# Machine-learning estimates for possibly hypothetical materials

ML-r2SCAN+rVV10 predicts that a (110) slab of orthorhombic Ba2InSe5Tm (Cmc2_1) has a surface formation energy of 0.68 J m⁻².
ML-DFT (r2SCAN) gives the (01-1) surface of ZnWO4 (P-1) a surface formation energy of 0.43 J m⁻².
ML-r2SCAN+rVV10 predicts that a (10-2) slab of monoclinic FHSSi (Pm) has a surface formation energy of 0.13 J m⁻².
ML-r2SCAN+rVV10 gives the (10-17) surface of Rb3Cu3As2 (R-3m) a surface formation energy of 0.45 J m⁻².
ML-DFT (r2SCAN) gives a (0001) slab of rhombohedral Fe3Sc (R-3m) a surface formation energy of 2.15 J m⁻².
ML-DFT (r2SCAN) gives the (001) surface of LiAlMoO5 (P-1) a surface formation energy of 0.56 J m⁻².
ML-DFT (r2SCAN) gives a (100) slab of tetragonal AuIn3Sc4 (P4/mmm) a surface formation energy of 1.31 J m⁻².
ML-DFT (r2SCAN) predicts that the (100) surface of MgInGaSe4 (I-4) has a surface formation energy of 0.52 J m⁻².